A fitted model's guesses for possibly hypothetical materials.

Ru$_{5}$Si$_{3}$(110) [Pbam]/KO(111) [Cmce] junction by ML-r²SCAN+rVV10 (remark: this method failed a lab check) => work of separation W$_{sep}$ 1.01 J/m2
P41212 SiO2(001) on F-43m InAs(110), fit 2 by ML-r²SCAN+rVV10 (remark: this method failed a lab check) => work of separation W$_{sep}$ 1.23 J/m2
GeO$_{2}$(100) [P4$_{2}$/mnm]/KMnF$_{3}$(100) [Pm$\bar{3}$m] junction by ML-r²SCAN+rVV10 (remark: this method failed a lab check) => work of separation W$_{sep}$ 1.00 J/m2
CoAl(111) [Pm$\bar{3}$m]/RuP$_{2}$(101) [Pnnm] junction by ML-r²SCAN+rVV10 (remark: this method failed a lab check) => work of separation W$_{sep}$ 4.15 J/m2
Fm-3m SrF2(110) on I4mm BaSrTi2O6(100) [perovskite (110)], fit 2 by ML-r²SCAN+rVV10 (remark: this method failed a lab check) => work of separation W$_{sep}$ 0.86 J/m2
PbTe(100) [Fm$\bar{3}$m]/BaZrO$_{3}$(100) [Pm$\bar{3}$m] junction by ML-r²SCAN+rVV10 (remark: this method failed a lab check) => work of separation W$_{sep}$ 0.63 J/m2
ScN(100) [Fm$\bar{3}$m]/Ta$_{3}$N$_{5}$(110) [Cmcm] junction by ML-r²SCAN+rVV10 (remark: this method failed a lab check) => work of separation W$_{sep}$ 1.46 J/m2
HfS$_{2}$(0001) [P$\bar{3}$m1]/SrMg$_{2}$N$_{2}$(0001) [P$\bar{3}$m1] junction by ML-r²SCAN+rVV10 (remark: this method failed a lab check) => work of separation W$_{sep}$ 0.66 J/m2
LaCu$_{2}$(10$\bar{1}$1) [P6/mmm]/ZrS(001) [P4/nmm] junction by ML-r²SCAN+rVV10 (remark: this method failed a lab check) => work of separation W$_{sep}$ 1.36 J/m2
R32 Ni3S2(10-11) on I4/mcm TlInSe2(110) by ML-r²SCAN+rVV10 (remark: this method failed a lab check) => work of separation W$_{sep}$ 0.50 J/m2
AgYTe$_{2}$(101) [P$\bar{4}$2$_{1}$m]/ThS$_{2}$(001) [Pnma] junction by ML-r²SCAN+rVV10 (remark: this method failed a lab check) => work of separation W$_{sep}$ 0.75 J/m2
Fm-3m TiN(100) on Fm-3m BeF2(110) by ML-r²SCAN+rVV10 (remark: this method failed a lab check) => work of separation W$_{sep}$ 0.55 J/m2
Fd-3m SrPd2(110) on I4/mcm FeSn2(110) by ML-r²SCAN+rVV10 (remark: this method failed a lab check) => work of separation W$_{sep}$ 2.60 J/m2
Co$_{2}$MnGe(100) [Fm$\bar{3}$m]/Rb$_{3}$AuO(110) [Pm$\bar{3}$m] junction by ML-r²SCAN+rVV10 (remark: this method failed a lab check) => work of separation W$_{sep}$ 0.77 J/m2
ZrSe$_{3}$(001) [P2$_{1}$/m]/LuNiSb(110) [F$\bar{4}$3m] junction by ML-r²SCAN+rVV10 (remark: this method failed a lab check) => work of separation W$_{sep}$ 1.24 J/m2
Pt(111) [Fm$\bar{3}$m]/KF(100) [Fm$\bar{3}$m] junction by ML-r²SCAN+rVV10 (remark: this method failed a lab check) => work of separation W$_{sep}$ 0.44 J/m2
SiO$_{2}$(100) [P4$_{1}$2$_{1}$2]/La$_{2}$SiO$_{5}$(100) [P2$_{1}$/c] junction by ML-r²SCAN+rVV10 (remark: this method failed a lab check) => work of separation W$_{sep}$ 2.37 J/m2
In(101) [I4/mmm]/AgInTe$_{2}$(110) [I$\bar{4}$2d] junction by ML-r²SCAN+rVV10 (remark: this method failed a lab check) => work of separation W$_{sep}$ 0.60 J/m2
WN(0001) [P$\bar{6}$m2]/TeO$_{2}$(100) [P4$_{1}$2$_{1}$2] junction by ML-r²SCAN+rVV10 (remark: this method failed a lab check) => work of separation W$_{sep}$ 3.63 J/m2
InSb(110) [F$\bar{4}$3m]/Ba$_{3}$TiS$_{5}$(001) [I4/mcm] junction by ML-r²SCAN+rVV10 (remark: this method failed a lab check) => work of separation W$_{sep}$ 0.57 J/m2
C(0001) [P6$_{3}$/mmc]/InF$_{3}$(01$\bar{1}$2) [R$\bar{3}$c] junction by ML-r²SCAN+rVV10 (remark: this method failed a lab check) => work of separation W$_{sep}$ 0.20 J/m2
Fm-3m GeTe(110) on I-42d AgInTe2(001) by ML-r²SCAN+rVV10 (remark: this method failed a lab check) => work of separation W$_{sep}$ 0.55 J/m2
Mg$_{2}$Sn(111) [Fm$\bar{3}$m]/YSb(100) [Fm$\bar{3}$m] junction by ML-r²SCAN+rVV10 (remark: this method failed a lab check) => work of separation W$_{sep}$ 0.82 J/m2
Co$_{2}$Si(100) [Pnma]/Ca$_{4}$Sb$_{2}$O(001) [I4/mmm] junction by ML-r²SCAN+rVV10 (remark: this method failed a lab check) => work of separation W$_{sep}$ 2.21 J/m2